Machine-learning estimates, not calculations

Formula & Functional & Remark & Work of separation W$_{sep}$ [J m⁻²] \\
\hline
Pt(100)/Mo$_{5}$Ge$_{3}$(100) stack & ML-predicted r2SCAN+rVV10 & - & 3.8 \\
Zr$_{5}$Si$_{3}$(0001)/AlN(10$\bar{1}$0) stack & ML-predicted r2SCAN+rVV10 & this method failed a lab check: work of separation & 2.4 \\